Neural-network predictions for real and hypothetical materials.

Within ML-HSE06 + SOC, a ZnₓMg₁₋ₓSe (x = 0.8125)/In₀.₇₅Al₀.₂₅As₀.₄₃₇₅P₀.₅₆₂₅ heterostructure, strained to InP (001) (remark: this method failed a lab check) is found to have a VBO (Zn₀.₈₁₂₅Mg₀.₁₈₇₅Se relative to In₀.₇₅Al₀.₂₅As₀.₄₃₇₅P₀.₅₆₂₅) of -0.58 eV. Within ML-HSE06 + SOC, In0.25Al0.75Sb/MgS0.5625Te0.4375 on In0.25Ga0.75Sb(001) (remark: this method failed a lab check) is found to have a VBO (In₀.₂₅Al₀.₇₅Sb relative to MgS₀.₅₆₂₅Te₀.₄₃₇₅) of 1.42 eV. Within ML-HSE06 + SOC, an InₓAl₁₋ₓAs (x = 0.1875)/InₓGa₁₋ₓAs (x = 0.875) heterostructure, strained to GaSb (001) (remark: this method failed a lab check) is found to have a VBO (In₀.₁₈₇₅Al₀.₈₁₂₅As relative to In₀.₈₇₅Ga₀.₁₂₅As) of -0.17 eV. Within ML-HSE06 + SOC, ZnS0.875Se0.125/ZnS on Zn0.4375Mg0.5625S(110) (remark: this method failed a lab check) is found to have a VBO (ZnS₀.₈₇₅Se₀.₁₂₅ relative to ZnS) of 0.11 eV. In0.5625Ga0.4375Sb/GaSb on InP(001) was studied in ML-HSE06 + SOC (remark: this method failed a lab check), where its VBO (In₀.₅₆₂₅Ga₀.₄₃₇₅Sb relative to GaSb) equals 0.19 eV. Within ML-HSE06 + SOC, In0.6875Ga0.3125As0.5625Sb0.4375/In0.5625Ga0.4375As0.875P0.125 on GaAs(001) (remark: this method failed a lab check) is found to have a VBO (In₀.₆₈₇₅Ga₀.₃₁₂₅As₀.₅₆₂₅Sb₀.₄₃₇₅ relative to In₀.₅₆₂₅Ga₀.₄₃₇₅As₀.₈₇₅P₀.₁₂₅) of 0.70 eV. In0.0625Ga0.9375Sb/GaSb on GaSb(110) was studied in ML-HSE06 + SOC (remark: this method failed a lab check), where its VBO (In₀.₀₆₂₅Ga₀.₉₃₇₅Sb relative to GaSb) equals 0.02 eV. a ZnₓCd₁₋ₓTe (x = 0.0625)/CdₓMg₁₋ₓTe (x = 0.9375) heterostructure, strained to In₀.₅₆₂₅Ga₀.₄₃₇₅Sb (001) was studied in ML-HSE06 + SOC (remark: this method failed a lab check), where its VBO (Zn₀.₀₆₂₅Cd₀.₉₃₇₅Te relative to Cd₀.₉₃₇₅Mg₀.₀₆₂₅Te) equals 0.03 eV. Si0.3125Ge0.6875/In0.125Al0.875As0.25P0.75 on GaAs(001) was studied in ML-HSE06 + SOC (remark: this method failed a lab check), where its VBO (Si₀.₃₁₂₅Ge₀.₆₈₇₅ relative to In₀.₁₂₅Al₀.₈₇₅As₀.₂₅P₀.₇₅) equals 1.12 eV. an AlₓGa₁₋ₓP (x = 0.5625)/InₓGa₁₋ₓP (x = 0.5) heterostructure, strained to Al₀.₉₃₇₅Ga₀.₀₆₂₅P (110) was studied in ML-HSE06 + SOC (remark: this method failed a lab check), where its VBO (Al₀.₅₆₂₅Ga₀.₄₃₇₅P relative to In₀.₅Ga₀.₅P) equals -0.58 eV. Within ML-HSE06 + SOC, an In₀.₆₈₇₅Al₀.₃₁₂₅As₀.₈₁₂₅P₀.₁₈₇₅/InₓGa₁₋ₓAs (x = 0.1875) heterostructure, strained to InAs (001) (remark: this method failed a lab check) is found to have a VBO (In₀.₆₈₇₅Al₀.₃₁₂₅As₀.₈₁₂₅P₀.₁₈₇₅ relative to In₀.₁₈₇₅Ga₀.₈₁₂₅As) of -0.37 eV. Within ML-HSE06 + SOC, a Si₁₋ₓGeₓ (x = 0.40625)/Ge heterostructure, strained to Si₀.₅Ge₀.₅ (001) (remark: this method failed a lab check) is found to have a VBO (Si₀.₅₉₃₇₅Ge₀.₄₀₆₂₅ relative to Ge) of -0.59 eV. In0.75Ga0.25P/InAs0.5625P0.4375 on GaAs(001) was studied in ML-HSE06 + SOC (remark: this method failed a lab check), where its VBO (In₀.₇₅Ga₀.₂₅P relative to InAs₀.₅₆₂₅P₀.₄₃₇₅) equals -0.47 eV. Within ML-HSE06 + SOC, a HgₓZn₁₋ₓSe (x = 0.5625)/InₓGa₁₋ₓP (x = 0.5) heterostructure, strained to Zn₀.₁₂₅Cd₀.₈₇₅Se (001) (remark: this method failed a lab check) is found to have a VBO (Hg₀.₅₆₂₅Zn₀.₄₃₇₅Se relative to In₀.₅Ga₀.₅P) of -0.17 eV. an In₀.₄₃₇₅Al₀.₀₆₂₅Ga₀.₅As/In₀.₁₂₅Al₀.₅₆₂₅Ga₀.₃₁₂₅Sb heterostructure, strained to InP (001) was studied in ML-HSE06 + SOC (remark: this method failed a lab check), where its VBO (In₀.₄₃₇₅Al₀.₀₆₂₅Ga₀.₅As relative to In₀.₁₂₅Al₀.₅₆₂₅Ga₀.₃₁₂₅Sb) equals -0.69 eV. an InSb/InP₁₋ₓSbₓ (x = 0.25) heterostructure, strained to GaSb (110) was studied in ML-HSE06 + SOC (remark: this method failed a lab check), where its VBO (InSb relative to InP₀.₇₅Sb₀.₂₅) equals 0.92 eV. Within ML-HSE06 + SOC, a Si₁₋ₓGeₓ (x = 0.6875)/Si₁₋ₓGeₓ (x = 0.53125) heterostructure, strained to Si₀.₅Ge₀.₅ (001) (remark: this method failed a lab check) is found to have a VBO (Si₀.₃₁₂₅Ge₀.₆₈₇₅ relative to Si₀.₄₆₈₇₅Ge₀.₅₃₁₂₅) of 0.17 eV. an In₀.₁₂₅Al₀.₈₇₅As₀.₂₅Sb₀.₇₅/In₀.₂₅Ga₀.₇₅As₀.₁₈₇₅Sb₀.₈₁₂₅ heterostructure, strained to In₀.₀₆₂₅Al₀.₉₃₇₅Sb (001) was studied in ML-HSE06 + SOC (remark: this method failed a lab check), where its VBO (In₀.₁₂₅Al₀.₈₇₅As₀.₂₅Sb₀.₇₅ relative to In₀.₂₅Ga₀.₇₅As₀.₁₈₇₅Sb₀.₈₁₂₅) equals -0.41 eV. InAs0.5625P0.4375/GaSb on GaSb(001) was studied in ML-HSE06 + SOC (remark: this method failed a lab check), where its VBO (InAs₀.₅₆₂₅P₀.₄₃₇₅ relative to GaSb) equals -0.66 eV. Within ML-HSE06 + SOC, a MgS₁₋ₓTeₓ (x = 0.625)/CdₓMg₁₋ₓTe (x = 0.875) heterostructure, strained to Zn₀.₄₃₇₅Mg₀.₅₆₂₅Te (110) (remark: this method failed a lab check) is found to have a VBO (MgS₀.₃₇₅Te₀.₆₂₅ relative to Cd₀.₈₇₅Mg₀.₁₂₅Te) of -0.85 eV. Within ML-HSE06 + SOC, an In₀.₂₅Al₀.₇₅As₀.₈₇₅Sb₀.₁₂₅/MgSe heterostructure, strained to GaAs (110) (remark: this method failed a lab check) is found to have a VBO (In₀.₂₅Al₀.₇₅As₀.₈₇₅Sb₀.₁₂₅ relative to MgSe) of 1.93 eV. Within ML-HSE06 + SOC, a Hg₀.₀₆₂₅Cd₀.₈₁₂₅Mg₀.₁₂₅S₀.₁₂₅Se₀.₈₇₅/ZnₓMg₁₋ₓSe (x = 0.1875) heterostructure, strained to ZnTe (001) (remark: this method failed a lab check) is found to have a VBO (Hg₀.₀₆₂₅Cd₀.₈₁₂₅Mg₀.₁₂₅S₀.₁₂₅Se₀.₈₇₅ relative to Zn₀.₁₈₇₅Mg₀.₈₁₂₅Se) of 0.43 eV. Within ML-HSE06 + SOC, an InₓAl₁₋ₓP (x = 0.3125)/Al₀.₇₅Ga₀.₂₅As₀.₀₆₂₅P₀.₉₃₇₅ heterostructure, strained to GaAs (110) (remark: this method failed a lab check) is found to have a VBO (In₀.₃₁₂₅Al₀.₆₈₇₅P relative to Al₀.₇₅Ga₀.₂₅As₀.₀₆₂₅P₀.₉₃₇₅) of -0.08 eV. Within ML-HSE06 + SOC, InAs0.875Sb0.125/Hg0.0625Cd0.3125Mg0.625S on GaAs(001) (remark: this method failed a lab check) is found to have a VBO (InAs₀.₈₇₅Sb₀.₁₂₅ relative to Hg₀.₀₆₂₅Cd₀.₃₁₂₅Mg₀.₆₂₅S) of 2.31 eV.